Estimates, from a fitted model

Each compound, then its ML-estimated static relative permittivity
Al$_{2}$O$_{2.9}$S$_{0.1}$: 9.9
HoGeNbO$_{6}$: 18.7
NdFeS$_{3}$ (neodymium iron sulfide): 22.4
Eu4CoMoH4N2O4: 15.4
AlSbTeO2: 21.3
Na$_{5}$TlO$_{4}$ (sodium thallium oxide) (space group P4$_{2}$/nmc, tetragonal): 9.2
DyCrSe$_{3}$ (dysprosium chromium selenide): 18.7
YbScSe$_{3}$ (ytterbium scandium selenide): 20.1
Ba$_{2}$HoNb$_{0.9}$Ta$_{0.1}$Ce$_{0.018}$O$_{6.04}$: 39.2
BaTi$_{4}$As$_{6}$O$_{24}$: 16.0
La$_{2}$MgZrO$_{6}$ (lanthanum magnesium zirconium oxide): 25.9
Ca$_{3}$MoO$_{6}$ (calcium molybdenum oxide): 18.4
MnP$_{2}$O$_{4}$: 7.0
Er$_{2}$Sn$_{1.94}$Zr$_{0.06}$O$_{7}$ (erbium tin zirconium oxide): 18.9
K$_{2}$LiPO$_{4}$: 6.9
YV5O14: 14.4
GdPS$_{6}$Ti: 17.1
EuInO$_{3}$ (europium indium oxide): 17.2
Sr3Tl2N4: 19.7
Fe$_{3}$BiO$_{6}$ (iron bismuth oxide): 17.8
SnC (tin carbide): 12.7
MnPb$_{2}$Ni$_{2}$O$_{7}$ (manganese lead nickel oxide): 20.1
Ca$_{3}$Ta$_{6}$GeO$_{16}$: 29.9
Ba$_{2}$ErNbCe$_{0.0126}$Gd$_{0.0054}$O$_{6.04}$ (space group Fm$\bar{3}$m, cubic): 39.5
Ru$_{0.9}$Pr$_{0.1}$S$_{1.97}$ (ruthenium praseodymium sulfide): 18.2
Cr$_{2}$Er$_{2}$Mo$_{2}$Br$_{2}$O$_{11}$: 9.4
CsSb(SeO4)2: 9.6
ScClSe: 13.0
SrRh$_{2}$(As$_{2}$O$_{7}$)$_{2}$: 8.4
CaAl$_{1.9}$Fe$_{0.1}$As$_{2}$O$_{7}$: 7.2
Ba$_{2}$DyNb$_{0.3}$Sb$_{0.7}$Ce$_{0.018}$O$_{6.04}$: 23.2
As$_{2}$Ca$_{2}$S$_{7}$: 11.0